Surrogate-model predictions

surrogate HSE06 gives the complex formed by a substitutional Ga impurity at the In site and a Cu interstitial defect in bixbyite In$_{2}$O$_{3}$ [Ia$\bar{3}$] (remark: shallow levels aren't counted) an ε(+2/+1) − E$_{v}$ of 1.56 eV. ML-HSE06 predicts that the complex formed by a substitutional Cl impurity at the C site and a Cr interstitial defect in 4H-SiC (remark: shallow levels aren't counted) has an ε(+3/+2) − E$_{v}$ of 1.2 eV. ML-estimated HSE06 gives interstitial C diffusion in Al$_{2}$O$_{3}$ [C2/m] (θ-phase, q = +2) a migration barrier of 1.43 eV. ML-estimated HSE06 gives the complex formed by a substitutional Al impurity at the Ga site and a substitutional N impurity at the O site in monoclinic Ga$_{2}$O$_{3}$ an E$_{b}$ (positive = bound) for neutral pair from neutral constituents of -0.21 eV. ML-estimated r2SCAN predicts that diffusion of Au-site In via Au vacancies in Au [Fm$\bar{3}$m] (fcc) has a migration barrier of 0.89 eV. ML-HSE06 predicts that the complex formed by a substitutional Ba impurity at the Sn site and a substitutional P impurity at the O site in α-SnO (remark: shallow levels aren't counted) has an acceptor ionization energy (0/−1) of 0.4 eV. ML-HSE06 gives the complex formed by a substitutional F impurity at the N site and a substitutional K impurity at the B site in BN [F$\bar{4}$3m] an E$_{b}$ (positive = bound) for F$_{N}$[+1] + K$_{B}$[−2] -> (F$_{N}$-K$_{B}$)[−1] of 4.26 eV. estimated HSE06 gives the complex formed by a substitutional I impurity at the S site and a vacant S site in 2H-WS$_{2}$ [P6$_{3}$/mmc] an E$_{b}$ (positive = bound) for neutral pair from neutral constituents of 1.12 eV. surrogate HSE06 gives the complex formed by a substitutional P impurity at the O site and a vacant O site in o-HfO$_{2}$ [Pca2$_{1}$] (remark: shallow levels aren't counted) an ε(+5/+3) − E$_{v}$ of 1.94 eV. ML-estimated HSE06 gives interstitial Ga diffusion in TiO$_{2}$ [P4$_{2}$/mnm] (rutile, q = +1) a migration barrier of 0.81 eV. ML-estimated HSE06 predicts that Cl on As's site next to O on As's site in zinc-blende GaAs [F-43m] has an E$_{b}$ (positive = bound) for Cl$_{As}$[0] + O$_{As}$[−1] -> (Cl$_{As}$-O$_{As}$)[−1] of 0.67 eV. estimated HSE06 gives the complex formed by a substitutional As impurity at the N site and antisite Si on the N sublattice in beta-Si$_{3}$N$_{4}$ an E$_{b}$ (positive = bound) for As$_{N}$[+2] + Si$_{N}$[+1] -> (As$_{N}$-Si$_{N}$)[+3] of 0.67 eV. estimated HSE06 gives Sn on Zr's site next to interstitial Zr in monoclinic ZrO2 [P21/c] an E$_{b}$ (positive = bound) for Sn$_{Zr}$[0] + Zr$_{i}$[+4] -> (Sn$_{Zr}$-Zr$_{i}$)[+4] of 0.42 eV. surrogate HSE06 predicts that B on Ge's site next to interstitial C in diamond-cubic Ge [Fd-3m] (remark: shallow levels aren't counted) has an E$_{c}$ − ε(0/−1) of 0.23 eV. surrogate HSE06 gives Y on Ca's site next to interstitial Na in CaF2 [Fm-3m] an E$_{b}$ (positive = bound) for Y$_{Ca}$[−1] + Na$_{i}$[+1] -> (Y$_{Ca}$-Na$_{i}$)[0] of 1.08 eV. ML-predicted HSE06 gives As migration by the interstitial mechanism in Sc2O3 [Ia-3] (bixbyite, charge +3) a migration barrier of 1.99 eV. surrogate r2SCAN gives interstitial Al diffusion in InP [F$\bar{4}$3m] (zinc-blende, q = +1) a migration barrier of 1.22 eV. ML-predicted HSE06 gives Li on Ga's site next to interstitial Ga in wurtzite GaN [P63mc] an E$_{b}$ (positive = bound) for Li$_{Ga}$[−2] + Ga$_{i}$[+3] -> (Li$_{Ga}$-Ga$_{i}$)[+1] of 5.58 eV. surrogate HSE06 predicts that the complex formed by a substitutional Zn impurity at the Hf site and a vacant Si site in HfSiO$_{4}$ [I4$_{1}$/amd] has an E$_{b}$ (positive = bound) for Zn$_{Hf}$[+1] + Va$_{Si}$[0] -> (Zn$_{Hf}$-Va$_{Si}$)[+1] of 1.35 eV. ML-predicted HSE06 gives the complex formed by a substitutional Re impurity at the Zn site and a substitutional Te impurity at the Se site in cubic ZnSe an E$_{b}$ (positive = bound) for Re$_{Zn}$[+2] + Te$_{Se}$[0] -> (Re$_{Zn}$-Te$_{Se}$)[+2] of 0.26 eV. surrogate HSE06 gives In on Si's site next to interstitial Cl in diamond cubic Si [Fd-3m] an E$_{b}$ (positive = bound) for neutral pair from neutral constituents of 1.66 eV. surrogate HSE06 predicts that diffusion of O-site N via O vacancies in ZnO [P6$_{3}$mc] (wurtzite, q = -1) has a migration barrier of 2.84 eV. ML-predicted HSE06 predicts that the complex formed by a substitutional As impurity at the Zr site and a substitutional Si impurity at the Hf site in ordered Hf$_{0.5}$Zr$_{0.5}$O$_{2}$ [Pc] (chemically ordered alloy) has an E$_{b}$ (positive = bound) for E$_{F}$ = E$_{v}$ + E$_{g}$/2 of 0.66 eV. ML-estimated HSE06 gives the complex formed by a substitutional Ag impurity at the Si site and a substitutional In impurity at the Si site in zircon (ZrSiO$_{4}$) an E$_{b}$ (positive = bound) for Ag$_{Si}$[+1] + In$_{Si}$[0] -> (Ag$_{Si}$-In$_{Si}$)[+1] of 0.35 eV.